Machine-learning estimates, not calculations

ML-estimated r2SCAN+rVV10 gives InSe(0001) (P6₃/mmc) on top of rhombohedral TlBiTe₂(011̄2) an interfacial work of separation of 0.17 J/m^2. ML-estimated r2SCAN+rVV10 predicts that cubic Cu(100) on top of cubic LuRh₂(100) has an interfacial work of separation of 3.76 J/m^2. ML-estimated r2SCAN+rVV10 predicts that cubic LaPb₃(100) on top of orthorhombic Nb₃B₄(001) has an interfacial work of separation of 2.38 J/m^2. ML-estimated r2SCAN+rVV10 predicts that trigonal ZrSe₂(0001) on top of cubic SnTe(100) has an interfacial work of separation of 0.37 J/m^2. ML-estimated r2SCAN+rVV10 gives cubic Cu(111) on top of monoclinic GdTaO₄(010) (remark: this method failed a lab check: work of separation) an interfacial work of separation of 0.79 J/m^2. ML-estimated r2SCAN+rVV10 gives Ta-ended Ta₂AlC(0001) with a TiAl(101) overlayer (remark: this method has passed no lab check, and failed one on pairs that react) an interfacial work of separation of 4.42 J/m^2. ML-estimated r2SCAN+rVV10 gives tetragonal Ti₄O₅(001) on top of orthorhombic LaRh(010) an interfacial work of separation of 1.45 J/m^2. ML-estimated r2SCAN+rVV10 predicts that Fm-3m PaN(111) on P63mc PbI2(0001) [4H polytype] (remark: this method failed a lab check: work of separation) has an interfacial work of separation of 1.06 J/m^2. ML-estimated r2SCAN+rVV10 gives P6/mmm YB2(10-11) on F-43m ZnS(110) (remark: this method failed a lab check: work of separation) an interfacial work of separation of 1.52 J/m^2. ML-estimated r2SCAN+rVV10 predicts that monoclinic Nb₂Se(100) on top of hexagonal PdTe(101̄0) has an interfacial work of separation of 1.24 J/m^2. ML-estimated r2SCAN+rVV10 gives hexagonal BaAg₅(101̄0) on top of tetragonal MgGeAs₂(001) (remark: this method failed a lab check: work of separation) an interfacial work of separation of 1.62 J/m^2. ML-estimated r2SCAN+rVV10 predicts that cubic ZrN(100) on top of cubic Cr₃Si(111) has an interfacial work of separation of 3.81 J/m^2.